Machine-learning estimates, not calculations

At the ML-predicted r2SCAN+rVV10 level, cubic K2SiF6(111)/trigonal SiO2(10-10) shows a work of separation of 0.5 J/m².
At the ML-predicted r2SCAN+rVV10 level, orthorhombic SrSn(001)/face-centered cubic Pb(100) shows a work of separation of 0.9 J/m².
At the ML-predicted r2SCAN+rVV10 level, rhombohedral Ti5Al2C3(0001)/cubic HfW2(100) shows a work of separation of 4.3 J/m².
At the ML-predicted r2SCAN+rVV10 level, Cmcm FeAl6(111) on Fm-3m Al(110) shows a work of separation of 1.8 J/m².
At the ML-predicted r2SCAN+rVV10 level, Pnma Ni2Ge(101) on I4/mmm Y2BiO2(103) shows a work of separation of 1.7 J/m².
According to ML-predicted r2SCAN+rVV10, full-Heusler Co2MnAl(100)/cubic TaIr3(100) has a work of separation of 6.4 J/m².
According to ML-predicted r2SCAN+rVV10, cubic C(111)/rhombohedral MgB9N(0001) has a work of separation of 5 J/m².
At the ML-predicted r2SCAN+rVV10 level, face-centered cubic Pd(110)/cubic ZnS(100) (remark: this method failed a lab check: work of separation) shows a work of separation of 2.5 J/m².
According to ML-predicted r2SCAN+rVV10, I-4 Zr3Te(110) on Pm-3m SrHg(100) has a work of separation of 2.5 J/m².
At the ML-predicted r2SCAN+rVV10 level, rhombohedral YOF(0001)/rhombohedral MgAl2Se4(0001) shows a work of separation of 0.3 J/m².
According to ML-predicted r2SCAN+rVV10, tetragonal MoSi2(110)/orthorhombic ScSi(010) has a work of separation of 2.8 J/m².
At the ML-predicted r2SCAN+rVV10 level, R-3m Bi(01-12) on P6/mmm VB2(10-12) shows a work of separation of 2.3 J/m².